Machine-learning estimates, not calculations

ML-estimated r²SCAN+rVV10 gives a Pt3Sn(111) coating on V2C(110) (remark: this method has passed no lab check, and failed one on pairs that react) an interfacial cleavage energy of 3.96 J m-2. ML-estimated r²SCAN+rVV10 predicts that Ca4P2O(001) with an IrO2(101) overlayer (remark: this method failed a lab check: work of separation) has a work of separation (WoS) of 1.7 J m-2. ML-estimated r²SCAN+rVV10 predicts that Ca2Si(011) with a NbAs(103) overlayer (remark: this method failed a lab check: work of separation) has a work of separation (WoS) of 1.7 J m-2. ML-estimated r²SCAN+rVV10 gives hexagonal BN(0001) with a CaCd2P2(0001) overlayer a work of separation (WoS) of 0.36 J m-2. ML-estimated r²SCAN+rVV10 predicts that Pm-3m FeNi3(111) on Fm-3m CeO2(111) (remark: this method failed a lab check: work of separation) has a work of separation (WoS) of 1.98 J m-2. ML-estimated r²SCAN+rVV10 predicts that Fm-3m Au(110) on Pm-3m TiRe(100) has a work of separation (WoS) of 3.94 J m-2. ML-estimated r²SCAN+rVV10 gives an Al3Sc(111) coating on LiYF4(101) (remark: this method failed a lab check: a work of adhesion's change between two substrates) an interfacial cleavage energy of 0.51 J m-2. ML-estimated r²SCAN+rVV10 gives LaZn5(0001) with a Mo2C(010) overlayer a work of separation (WoS) of 3.3 J m-2. ML-estimated r²SCAN+rVV10 gives LaOF(101) with a Mo3Ga(111) overlayer (remark: this method failed a lab check: work of separation) a work of separation (WoS) of 1.96 J m-2. ML-estimated r²SCAN+rVV10 predicts that NbAu2(10-10) with a LiTl(110) overlayer has a work of separation (WoS) of 2.64 J m-2. ML-estimated r²SCAN+rVV10 gives Sr2NBr(10-14) with a FeNi3(110) overlayer (remark: this method failed a lab check: work of separation) a work of separation (WoS) of 1.15 J m-2. ML-estimated r²SCAN+rVV10 gives an Al3Sc(111) coating on Ta-ended ε-TaN-structured TaN(0001) (remark: this method has passed no lab check, and failed one on pairs that react) an interfacial cleavage energy of 4.44 J m-2. ML-estimated r²SCAN+rVV10 gives Cmcm Y3Ge4(001) on Pnma HfSi(110) a work of separation (WoS) of 2.14 J m-2. ML-estimated r²SCAN+rVV10 gives Ca3SnO(110) with a Nb3Si2(100) overlayer (remark: this method failed a lab check: work of separation) a work of separation (WoS) of 1.88 J m-2. ML-estimated r²SCAN+rVV10 predicts that P-3m1 Co2AlSi2(0001) on Fm-3m Ir(111) has a work of separation (WoS) of 4.56 J m-2. ML-estimated r²SCAN+rVV10 gives Ru(10-11) with a ZrIr3(100) overlayer a work of separation (WoS) of 5.71 J m-2. ML-estimated r²SCAN+rVV10 gives TbN(100) with a TbMg(110) overlayer (remark: this method failed a lab check: work of separation) a work of separation (WoS) of 1.14 J m-2. ML-estimated r²SCAN+rVV10 gives F-43m DyNiSb(100) on Fm-3m BaO(100) a work of separation (WoS) of 1.21 J m-2. ML-estimated r²SCAN+rVV10 gives Nd2O3(0001) with a RbF(100) overlayer a work of separation (WoS) of 0.36 J m-2. ML-estimated r²SCAN+rVV10 gives YZn(111) with a ScS(100) overlayer a work of separation (WoS) of 1.23 J m-2. ML-estimated r²SCAN+rVV10 gives MgPd(110) with a TiGe2(001) overlayer a work of separation (WoS) of 2.43 J m-2. ML-estimated r²SCAN+rVV10 gives a CuAu(101) coating on β-gallia-structured Ga2O3(010) (remark: this method failed a lab check: a work of adhesion's change between two substrates) an interfacial cleavage energy of 1.44 J m-2. ML-estimated r²SCAN+rVV10 gives SrMg2As2(10-11) with a bcc W(110) overlayer (remark: this method failed a lab check: work of separation) a work of separation (WoS) of 1.49 J m-2. ML-estimated r²SCAN+rVV10 predicts that YGa2(0001) with a Na(110) overlayer has a work of separation (WoS) of 1.36 J m-2. ML-estimated r²SCAN+rVV10 predicts that SnTe(100) with an AuSn4(010) overlayer (remark: this method failed a lab check: work of separation) has a work of separation (WoS) of 0.66 J m-2. ML-estimated r²SCAN+rVV10 predicts that P63/mmc V2AlC(0001) on Im-3m Na(110) has a work of separation (WoS) of 1.56 J m-2. ML-estimated r²SCAN+rVV10 gives Ru(10-11) with a ZrSi(001) overlayer a work of separation (WoS) of 4.75 J m-2. ML-estimated r²SCAN+rVV10 predicts that Immm V3B4(110) on I4/mcm Hf2Si(001) has a work of separation (WoS) of 4.35 J m-2. ML-estimated r²SCAN+rVV10 predicts that SrTa2O6(001) with a BaF2(110) overlayer has a work of separation (WoS) of 0.8 J m-2. ML-estimated r²SCAN+rVV10 predicts that YPtSb(100) with a VB2(10-12) overlayer (remark: this method failed a lab check: work of separation) has a work of separation (WoS) of 2.57 J m-2. ML-estimated r²SCAN+rVV10 predicts that Xe(110) with a TaSe3(001) overlayer (remark: this method failed a lab check: work of separation) has a work of separation (WoS) of 0.16 J m-2. ML-estimated r²SCAN+rVV10 predicts that BaS3(001) with an YAg(100) overlayer (remark: this method failed a lab check: work of separation) has a work of separation (WoS) of 3.97 J m-2.